Throughout this document, values are a machine-learned model's estimates of what the named functional would produce, not calculations or measurements. Some random noise has been added.

For reference, the ML-r2SCAN relaxed work of adhesion for an overlayer of Ag(111) on SrO-ended cubic perovskite-type SrTiO3(001) with 13.2 O atoms per square nanometre at the buried interface (remark: not checked against measurements) is 0.7 J/m².
Note that the ML-r2SCAN dopant segregation energy (best interface site relative to the semiconductor interior, negative if the interface is preferred) for a single Cl interstitial at the buried interface of GdSi-covered SiGe(110) (remark: an idealized interface) is -5.8 eV.
The entry for a layer of V(110) on a substrate of NiSi2(110) (fluorite structure) with F at 12.2 atoms per nm² sandwiched between them (remark: this method has passed no lab check, and failed one on pairs that react) records the ML-r2SCAN+rVV10 relaxed adhesion energy (work per area to split the interface, minimized over which surface keeps the impurity) as 0.2 J/m2.
As for one Ta atom in an interstitial position placed at the NiSi-on-SiGe(110) interface (remark: an idealized interface), the best-site segregation energy (interface minus semiconductor interior) with ML-r2SCAN comes out at about -2.51 eV.
For Mg(0001) deposited over 5.5e14 C atoms per square centimetre on V-ended A15-type V3Si(001) (remark: this method has passed no lab check, and failed one on pairs that react), we find the ML-r2SCAN+rVV10 relaxed work of separation to be 2.2 J/m².
The ML-r2SCAN functional places the relaxed work of separation for W(110) on δ-MoN-type MoN(10-11) with 12.8 C atoms per square nanometre trapped beneath the film (remark: not checked against measurements) at 2.3 J/m2.
With the ML-HSE06 functional, the neutral-state binding energy for one Mn atom in an interstitial position and O substituting for Ge in adjacent positions in the SiGe, ordered as zinc blende (the real alloy is random) lattice works out to 2.2 eV.
If ML-r2SCAN is used for the Ti(0001)/β-YF3-type YF3(001) interface after the addition of 0.75 ML of H (remark: not checked against measurements), the resulting interfacial work of separation (both surfaces relaxed, impurity retained by the one that binds it more strongly) is about 1.01 J/m².
What does ML-HSE06 give for the binding energy (cost of moving the two defects far apart, all species neutral) of the Cu-on-Zn substitution immediately neighbouring an extra Nb atom between lattice sites in ZnO (P63mc)? 3.5 eV.
The predicted relaxed film-substrate work of separation for a film of NiAl(110) on Ta2C(01-11) (anti-CdI2 structure) with 13.6 atoms of H per square nanometre at the interface (remark: this method has passed no lab check, and failed one on pairs that react), using ML-r2SCAN+rVV10, is 2.0 J/m².
